* O7 Rb2 Sr1 Ta2 (#139): ML-r2SCAN ab-plane effective electron mass 0.31 m0
* As2 In1 O8 Ru1 (#148): ML-r2SCAN ab-plane effective electron mass 10.9 m0
* Cu11 O21 Ta4 (#165): ML-r2SCAN+U ab-plane effective electron mass 5.0 m0
* Ca1 Cu2 In1 O4 (#164): ML-r2SCAN ab-plane effective electron mass 0.60 m0
* Ba2 Cu5 La1 S10 Zr2 (#156): ML-r2SCAN ab-plane effective electron mass 0.86 m0
* F2 Np1 O2 (#166): ML-r2SCAN+rVV10 ab-plane effective electron mass 25.0 m0
* Hf1 I6 Na2 (#148): ML-r2SCAN+rVV10 ab-plane effective electron mass 2.24 m0
* RbBaCrCl6 (P312): ML-r2SCAN+U+rVV10 ab-plane effective electron mass 15.0 m0
* Cl6 Rb1 V1 Y1 (#163): ML-r2SCAN+U+rVV10 ab-plane effective electron mass 7.5 m0
* Ge1 Pd4 S5 (#76): ML-r2SCAN+rVV10 ab-plane effective electron mass 0.61 m0
* Ba1 F2 Mn1 O3 Si1 (#176): ML-r2SCAN+U ab-plane effective electron mass 0.48 m0
* Ba3 Mg1 O9 Sb2 (#164): ML-r2SCAN ab-plane effective electron mass 0.263 m0
* Al3 Bi4 Ga1 Mg4 O16 (#160): ML-r2SCAN ab-plane effective electron mass 0.48 m0
* Ga2 Mg1 Te4 (#121): ML-r2SCAN+rVV10 ab-plane effective electron mass 0.181 m0
* TbSbS4 (I41/acd): ML-r2SCAN ab-plane effective electron mass 0.89 m0
* Fe1 La1 Lu9 O14 S1 (#156): ML-r2SCAN ab-plane effective electron mass 1.52 m0